HgAl₂Te₄ (P3m1, #156); ML-r²SCAN; mean κ_lat at room temperature with no phonon–isotope scattering (r2SCAN phonon BTE): 2.04 W/(m·K)
Ba₂AgO₂Br (R3̄m, #166), temperature: 300 K; ML-r2SCAN+rVV10; lattice contribution to thermal conductivity in the isotopically pure limit: 3.04 W/(m·K)
KLiZrS3 (P21/m), at 300 K; ML-r2SCAN+rVV10; lattice contribution to thermal conductivity in the isotopically pure limit: 2.16 W/(m·K)
Cs₂CdGeSe₄ (Pca2₁, #29), temperature: 300; ML-r2SCAN+rVV10; mean κ_lat at room temperature with no phonon–isotope scattering (r2SCAN phonon BTE): 0.37 W/(m·K)
In2Ga3O6P (Imm2); ML-r²SCAN; mean κ_lat at room temperature with no phonon–isotope scattering (r2SCAN phonon BTE): 11.7 W/(m·K)
Ga₇Ge₄Sb₃As₄ (Pbcm, #57); ML-r2SCAN+rVV10; mean κ_lat at room temperature with no phonon–isotope scattering (r2SCAN phonon BTE): 12.9 W/(m·K)
Zn₃BeTe₄ (P4̄3m, #215); ML-r²SCAN; mean κ_lat at room temperature with no phonon–isotope scattering (r2SCAN phonon BTE): 16.5 W/(m·K)
AgZn₂GaTe₄ (P3̄, #147); ML-r2SCAN+rVV10; mean κ_lat at room temperature with no phonon–isotope scattering (r2SCAN phonon BTE): 2.51 W/(m·K)
Cs₈AlCr₇F₃₂ (P1̄, #2), temperature: 300 K; ML-r2SCAN+U; lattice contribution to thermal conductivity in the isotopically pure limit: 0.93 W/(m·K)
CuAgP₄ (P2₁/c, #14), temperature: 300 K; ML-r2SCAN+rVV10; lattice contribution to thermal conductivity in the isotopically pure limit: 1.44 W/(m·K)
Pr₂ZrS₅ (P4₁2₁2, #92), temperature: 300 K; ML-r2SCAN+rVV10; lattice contribution to thermal conductivity in the isotopically pure limit: 2.13 W/(m·K)
ScNbO₄ (P2/c, #13), temperature: 300 K; ML-r2SCAN+U; lattice contribution to thermal conductivity in the isotopically pure limit: 8.4 W/(m·K)
Ag₂SnTe₂S (Cc, #9); ML-r²SCAN; mean κ_lat at room temperature with no phonon–isotope scattering (r2SCAN phonon BTE): 0.50 W/(m·K)
SiP₂ (Pbam, #55); ML-r2SCAN+rVV10; mean κ_lat at room temperature with no phonon–isotope scattering (r2SCAN phonon BTE): 36 W/(m·K)
Zn2P2S6 (C2/m), at 300 K; ML-r2SCAN+rVV10; lattice contribution to thermal conductivity in the isotopically pure limit: 1.76 W/(m·K)
BaB₆O₄N₄ (C2/c, #15), temperature: 300; ML-r²SCAN; mean κ_lat at room temperature with no phonon–isotope scattering (r2SCAN phonon BTE): 9.7 W/(m·K)
Ge₁₅Te₃Se₂S₁₀ (P3m1, #156), temperature: 300 K; ML-r2SCAN+rVV10; lattice contribution to thermal conductivity in the isotopically pure limit: 2.63 W/(m·K)
Zr₂RuSb₂ (R3m, #160), temperature: 300; ML-r²SCAN; mean κ_lat at room temperature with no phonon–isotope scattering (r2SCAN phonon BTE): 8.8 W/(m·K)
RbCr₃O₈ (C2/c, #15), temperature: 300 K; ML-r2SCAN+U; lattice contribution to thermal conductivity in the isotopically pure limit: 1.44 W/(m·K)
BaGdFeTeO₆ (Pmmn, #59), temperature: 300 K; ML-r²SCAN; lattice contribution to thermal conductivity in the isotopically pure limit: 2.59 W/(m·K)
ZrPdPtO₆ (P3̄1m, #162), temperature: 300 K; ML-r²SCAN; lattice contribution to thermal conductivity in the isotopically pure limit: 20.2 W/(m·K)
DyBr3 (Cmcm), at 300 K; ML-r2SCAN+rVV10; lattice contribution to thermal conductivity in the isotopically pure limit: 2.07 W/(m·K)
Cs₂Th(NO₃)₆ (P2₁/c, #14); ML-r²SCAN; mean κ_lat at room temperature with no phonon–isotope scattering (r2SCAN phonon BTE): 0.52 W/(m·K)
Li3Zn2SbO6 (C2/m), at 300 K; ML-r²SCAN; lattice contribution to thermal conductivity in the isotopically pure limit: 3.3 W/(m·K)
ordered Sr₂Mg₁.₅Zn₃.₅F₁₄ (Pmma, #51); ML-r²SCAN; mean κ_lat at room temperature with no phonon–isotope scattering (r2SCAN phonon BTE): 1.76 W/(m·K)
CsCuPdF₁₀ (R3, #146), temperature: 300 K; ML-r²SCAN; lattice contribution to thermal conductivity in the isotopically pure limit: 0.94 W/(m·K)
MgCo₂O₄ (C2/c, #15), temperature: 300; ML-r²SCAN; mean κ_lat at room temperature with no phonon–isotope scattering (r2SCAN phonon BTE): 42 W/(m·K)
ZnIn₂SiN₄ (I4̄2m, #121); ML-r²SCAN; mean κ_lat at room temperature with no phonon–isotope scattering (r2SCAN phonon BTE): 36 W/(m·K)
Pb₃VTe₄ (P4̄3m, #215), temperature: 300 K; ML-r2SCAN+rVV10; lattice contribution to thermal conductivity in the isotopically pure limit: 0.85 W/(m·K)
ZnV₂O(PO₄)₂ (Pnma, #62), temperature: 300 K; ML-r2SCAN+U; lattice contribution to thermal conductivity in the isotopically pure limit: 1.88 W/(m·K)
LuInO₃ (P6₃cm, #185); ML-r²SCAN; mean κ_lat at room temperature with no phonon–isotope scattering (r2SCAN phonon BTE): 9.5 W/(m·K)
ordered Sc₀.₅Al₀.₅N (C2, #5), temperature: 300 K; ML-r²SCAN; lattice contribution to thermal conductivity in the isotopically pure limit: 41 W/(m·K)